Estimates, from a fitted model

Columns: ML-estimated elastic constant C12 [GPa]; ML-estimated θ_D [K]; ML-estimated formation energy [eV/atom]; ML-estimated average volume per atom [Å³]; ML-estimated highest zone-center phonon frequency [cm⁻¹]
Ca4HoCd2P5, 36, 340, -1.14, 23.2, 308
GaAsS4, 2.1, 240, -0.42, 23.6, 439
RbSrF3, 21, 290, -3.67, 20.1, 324
CeZn8Cr4, 49, 330, -0.14, 15.51, 278
Na4Sn23, 30, 170, -0.12, 29.3, 171
Fe0.99Sb0.01, 130, 450, 0.01, 11.91, 306
NaCdF3, 39, 330, -2.62, 13.73, 450
Pd0.6Rh0.4, 170, 370, 0.03, 14.32, 225
B2CeGaNi2, 90, 430, -0.57, 12.80, 686
ordered Cs0.5Rb0.5Cl, 7.9, 160, -2.27, 35.8, 125
Ni0.8Ir0.2, 180, 400, -0.01, 11.63, 264
Ca3BCl3F6, 25, 330, -3.44, 16.57, 966
rhombohedral Al1.7Ga0.3O3 (space group R-3c), 170, 930, -3.30, 8.63, 788
Zr0.85V0.15C0.94, 110, 690, -0.97, 12.65, 645
Ti0.9Al0.1, 76, 430, -0.12, 17.32, 302
KAlS2, 18, 260, -1.56, 25.1, 500